Output of a DFT surrogate (not first-principles results)

According to ML-r2SCAN meta-GGA, orthorhombic ScZrGeZn (Amm2) has an average imaginary part of the interband relative permittivity (800–2500 nm) of 27.